{"formula": "amorphous Si77La13Ti6Al4 oxide", "xc": "ML-HSE06", "remark": "a learned potential made the glass", "predicted E_gap (incl. tail states) [eV]": 5.13}
{"formula": "Sr3VO5", "sg": "P4/ncc", "xc": "ML-r2SCAN+U and HSE06", "high-frequency dielectric constant": 3.46}
{"formula": "W4NaCsO13", "sg": "P63, no. 173", "xc": "ML-r2SCAN+U", "rigidity modulus [GPa]": 45.7}
{"formula": "Ti2Rh5Sn", "sg": "Pbam", "case": "(110) surface", "xc": "ML-r2SCAN+rVV10", "vacuum work function [eV]": 4.37}
{"formula": "Ho2PbS4", "sg": "Pnma, no. 62", "xc": "ML-r2SCAN", "CBM effective mass [m_0]": 0.99}
{"formula": "CaSO4", "sg": "I41/a, no. 88", "case": "calcium vacancy migration, ion charge: 2, path: the easiest", "xc": "ML-r2SCAN on a learned potential's paths", "diffusion energy barrier [eV]": 2.39}
{"formula": "cubic GeTe(110)/cubic SiGe(110) heterojunction", "xc": "ML-r2SCAN+rVV10 with HSE06 band edges", "valence band discontinuity ΔE_v (positive if higher in GeTe) [eV]": 0.30}
{"formula": "amorphous Sb41Se44Te15", "xc": "ML-r2SCAN+rVV10", "remark": "a learned potential made the glass", "formation energy per atom (E_form) [eV atom⁻¹]": -0.14}
{"formula": "Ir2LaSi2", "sg": "I4/mmm, no. 139", "xc": "ML-r2SCAN, from the Fermi surface", "mean plasma frequency [eV]": 4.18}
{"formula": "CrCa3NaTe5", "sg": "Ama2, no. 40", "xc": "ML-HSE06", "predicted E_gap [eV]": 0.68}
{"formula": "Al2ZnSe4", "sg": "Fd-3m, no. 227", "case": "Be_{Zn}, in the growth environment that most promotes this defect", "xc": "ML-r2SCAN with HSE06 band edges", "remark": "further charges may be stable", "defect formation energy at mid-gap [eV]": 0.11}
{"formula": "Cu(111) on La2O3(0001) (A-type sesquioxide structure)", "xc": "ML-r2SCAN+rVV10 with HSE06 band edges", "electron barrier height [eV]": 2.28}